The numbers that follow are not calculations or measurements: all are machine-learned estimates of what the specified method would give. Some random noise has been added.

System: the chromium–antimony complex (Cr_{Si}–Sb_{Ge}) in zinc-blende SiGe (F-43m, #216, compositionally ordered alloy); functional: ML-estimated HSE06; E_bind for neutral pair from neutral constituents (positive if bound): about 1.23 eV.
As for Ag on Ge's site next to C on Ge's site in diamond-cubic Ge (Fd-3m), the association energy for neutral pair from neutral constituents (isolated defects minus complex) with ML-estimated HSE06 comes out at 0.2 eV.
What does ML-estimated r²SCAN give for the relaxed work of separation (cost per unit area of detaching the film, with the impurity on the more favourable face) of a film of AgMg (110) on Mg-terminated MgB$_2$ (0001) with S at 6.7 atoms per nm² at the interface (remark: not checked against measurements)? 1.17 J/m^2.
ML-estimated r²SCAN puts the segregation energy (negative when the best interface site is more stable than a site inside the semiconductor) for substitutional S at the junction of NbGe$_2$ (CrSi2 type) and Si (100) (remark: an idealized interface) at -2.3 eV.
Estimated pair binding energy (neutral defects, positive = bound) for interstitial B next to interstitial C in theta-Al2O3 (C2/m) (ML-estimated HSE06): 5.1 eV.
Evaluating the relaxed separation energy per unit area for an interface holding 8.2 atoms of H per square nanometre between Tl (0001) and W$_2$C (111) (remark: this method has passed no lab check, and failed one on pairs that react) with ML-estimated r2SCAN+rVV10 gives 1.4 J/m^2.
For Cl_Si–W_Si in diamond cubic Si, ML-estimated HSE06 gives the association energy (neutral pair from neutral constituents, isolated defects minus complex) as about 2.3 eV.
For the work of separation after relaxation of Li$_2$CO$_3$ (001) covered first with 1.3e15 atoms/cm² of N and then with Rh (111) (remark: this method failed a lab check: a work of adhesion's change between two substrates), ML-estimated r2SCAN+rVV10 yields 0.4 J/m^2.
Modelling a vacancy of B next to Mn on B's site in BN (F-43m) with ML-estimated HSE06, one finds that the complex binding energy for neutral defects (energy cost of separating the pair) is 2.3 eV.
